NbSrS3 in Imm2, #44 was studied in ML-r2SCAN meta-GGA, where its bulk modulus equals 61 GPa.
Within ML-r2SCAN meta-GGA, YSc7Fe4S4 in Pmmn is found to have a bulk modulus of 88 GPa.